Rough figures, taken from calculations and perturbed at random

| compound | symmetry | case | method | result |
|---|---|---|---|---|
| monoclinic HfO2 | P21/c | F atom occupying an O site next to a H atom at an interstitial site | approximate HSE06 | transition level for +2/0 relative to the VBM 3.25 eV |
| 4H-SiC | P63mc | Ga on the Si site | approximate HSE06 | ε(0/-1) above the valence band maximum 0.12 eV |